Neural-network predictions for known or invented materials (not calculations):

glassy Si0.78Mg0.22O1.78 by ML-r2SCAN+rVV10 (remark: a learned potential made the glass) -> tensile modulus 73 GPa
glassy Si0.14Se0.42S0.44 by ML-r2SCAN+rVV10 (remark: a learned potential made the glass) -> tensile modulus 10.7 GPa
glassy Si0.7B0.21Li0.09O1.76 by ML-r2SCAN+rVV10 (remark: a learned potential made the glass) -> tensile modulus 56 GPa
amorphous Si65Al35 oxynitride with 17% N by ML-r2SCAN+rVV10 (remark: a learned potential made the glass) -> tensile modulus 113 GPa
a-Ge–As–Sb–Te (11 at.% Ge, 22 at.% As, 9 at.% Sb and 58 at.% Te) by ML-r2SCAN+rVV10 (remark: a learned potential made the glass) -> tensile modulus 20.5 GPa
glassy Ni0.46Si0.42H0.12 (2.403 g/cm3) by ML-r2SCAN+rVV10 (remark: a learned potential made the glass) -> tensile modulus 149 GPa
amorphous Sn34In27Zn24W15 oxide by ML-r2SCAN+rVV10 (remark: a learned potential made the glass) -> tensile modulus 100 GPa
glassy Ca0.25Si0.31S0.44 by ML-r2SCAN+rVV10 (remark: a learned potential made the glass) -> tensile modulus 39.9 GPa
glassy Hf0.48Ge0.32N0.2 by ML-DFT-r2SCAN (remark: a learned potential made the glass; the modulus is about 15% above a fully relaxed glass's) -> tensile modulus 128 GPa
glassy Nb0.57Se0.38S0.05 by ML-r2SCAN+rVV10 (remark: a learned potential made the glass) -> tensile modulus 93 GPa
amorphous Fe80B13P7 by ML-DFT-r2SCAN (remark: a learned potential made the glass; the modulus is about 15% above a fully relaxed glass's) -> tensile modulus 159 GPa
glassy Zn0.29Se0.4S0.31 by ML-r2SCAN+rVV10 (remark: a learned potential made the glass) -> tensile modulus 25.0 GPa